Estimated by a model fitted to DFT

Task: estimate the surrogate HSE06 result for Nb(i)(0) in SiC (P63mc) (4H).
Answer: long-range migration barrier 2.34 eV

Task: estimate the estimated HSE06 result for the Lu_Si-Se_O complex in α-quartz SiO2 (P3221).
Answer: fixed-charge binding energy for Lu_Si(+1) + Se_O(+2) + h⁺ → Lu_Si–Se_O(+4) 4.22 eV

Q: What does estimated HSE06 give for interstitial N immediately neighbouring Nb at a site normally held by Al in α-Al2O3 (R-3c)?
A: The binding energy (positive if they attract) (Fermi level at the conduction band's bottom) is 0.2 eV.

Q: What does surrogate HSE06 give for interstitial F with Y substituting for Ga as its nearest neighbour in wurtzite GaN?
A: The complex binding energy, Y_Ga(0) + F_i(0) → Y_Ga–F_i(0) is 0.71 eV.

Q: What does ML-estimated HSE06 give for Sn on Ga's site next to interstitial C in β-Ga2O3 (remark: shallow levels aren't counted)?
A: The transition level above valence band (+2/+1) is 2.82 eV.

Q: What does ML-estimated r2SCAN give for Hf_i^+4 in tetragonal ZrO2?
A: The kinetic barrier to long-range diffusion is 2.56 eV.

Q: What does ML-HSE06 give for the Ge-on-C substitution adjacent to an extra Ni atom between lattice sites in C (Fd-3m)?
A: The pair binding energy at total charge -1 is 0.63 eV.

Q: What does ML-predicted r2SCAN give for interstitial Mn atoms [+3] in GeO2 (rutile)?
A: The rate-limiting migration barrier is 1.07 eV.